{"compound": "Ti₃Rh₅/diamond (110) interface", "method": "ML-r²SCAN with HSE06 band edges", "remark": "this method failed a lab check", "electron barrier [eV]": 4.3}
{"compound": "trigonal MnCoAl", "space_group": "P3̄m1, No. 164", "method": "ML-r²SCAN, quasi-harmonic to first order", "mean linear thermal expansion at 300 K by r2SCAN [10⁻⁶/K]": 12}